compound  functional  remark  average nearest-neighbor bond length [Å]
glassy ZrO2-Bi2O3-PbO-TiO2 (molar ratio 54.9:22:12.2:11)  ML-r²SCAN+rVV10  a learned potential made the glass  2.193
glassy Ge76S20As4  ML-r²SCAN+rVV10  a learned potential made the glass  2.434
glassy ZrO2-GeO2 (48 mol% GeO2, balance ZrO2)  ML-r²SCAN+rVV10  a learned potential made the glass  2.000
glassy Si0.88La0.12O1.2N0.49  ML-r²SCAN+rVV10  a learned potential made the glass  1.829
amorphous Sb22Ge29Se49  ML-r²SCAN+rVV10  a learned potential made the glass  2.556
glassy B48Fe21Ni20Nb11  ML-DFT (r2SCAN)  a learned potential made the glass  2.327
glassy B0.52Si0.48O0.66N0.72  ML-r²SCAN+rVV10  a learned potential made the glass  1.568
amorphous B53Fe40Cu7  ML-DFT (r2SCAN)  a learned potential made the glass  2.252
glassy P47N22Cu21B10  ML-DFT (r2SCAN)  a learned potential made the glass  2.166
glassy Si0.51Ca0.39Sr0.1O1.01N0.34  ML-r²SCAN+rVV10  a learned potential made the glass  2.142
glassy Sb68Se32  ML-r²SCAN+rVV10  a learned potential made the glass  2.798
amorphous Ge21As21Se28Te30  ML-r²SCAN+rVV10  a learned potential made the glass  2.521